Estimates from a network trained on simulations.

[ML-r²SCAN] Fe2ZnSb in Fm-3m, (110) surface: F adsorption energy (r2SCAN) = -0.88 eV
[ML-r2SCAN+rVV10] Y₈BTe₃Se₃ in R-3m: E_form = -1.53 eV atom⁻¹
[ML-r2SCAN+rVV10] Pna21 MgSiN2(100) on Pm-3m CaSnO3(110), fit 2 (remark: this method failed a lab check): work of separation per unit area = 2.66 J/m^2
[ML-r2SCAN+rVV10] Ge₁₇Se₂ in R-3m, (10-10)-oriented surface: surface energy = 1.13 J/m^2